Approximate values: calculated results with some random noise added.

Going by approximate r²SCAN, the vacancy formation energy for V(Ag)-mediated W(Ag) diffusion in fcc Ag (remark: The lowest form has the vacancy as far from the guest as the definition allows, so they may repel, and be kept together only by the definition) should be 0.97 eV.
The approximate HSE06 prediction for the impurity segregation energy (interface minus bulk GaAs) of a substitutional Zn impurity (Al or Ga site) at the Al0.25Ga0.75As/GaAs(001) interface (at a coverage of 1.56 × 10¹⁴ atoms cm⁻²) is 0.11 eV.
Checked the approximate PBE0 donor level (+1/0) above Ev for silicon on the zirconium site (Si(Zr)) in monoclinic ZrO2 and got 1.4 eV.
The approximate HSE06 + spin-orbit coupling number for the CBO (second layer − the first layer) of the Si0.0625Ge0.9375/Si0.34375Ge0.65625 heterojunction (substrate: Ge(001)) is -0.41 eV.
Based on approximate HSE06, the Em (3D) for migration of the molybdenum interstitial in garnet Y3Al5O12 (2+ charge state, unpaired electrons: 2) is estimated at about 1.17 eV.
[approximate HSE06] The acceptor level (0/-1) below Ec for the complex formed by gallium on the silicon site and oxygen on the carbon site (Ga(Si)–O(C)) in 4H-SiC is about 0.03 eV.
For the complex formed by aluminum on the zinc site and chlorine on the selenium site (Al(Zn)–Cl(Se)) in zinc-blende ZnSe (remark: the host may rearrange around Al_Zn–Cl_Se(0)), approximate HSE06 gives the transition level (+2/0) below Ec as 0.54 eV.
System: the Si0.75Ge0.25/Si(110) interface (remark: the alloy is an ordered stand-in); functional: approximate r²SCAN; VBO (Si0.75Ge0.25 − Si): about 0.27 eV.
For a GaP(110)/K2S(110) junction, the CBO (film − the substrate) expected from approximate r2SCAN+rVV10 with HSE06 band edges is about 0.7 eV.
Here the CBO (top layer − the bottom layer) for the MgPSe3/InSe vdW heterojunction is given by approximate r2SCAN+rVV10 with HSE06 band edges as about 0.23 eV.
The approximate r²SCAN migration barrier within the (0 0 1) plane for migration of the potassium interstitial in bulk 2H-WS2 (1+ charge state) (remark: r2SCAN's barrier changed by -0.36 eV from the smaller supercell to the larger, so it may not be converged in the cell's size) is 1.2 eV.
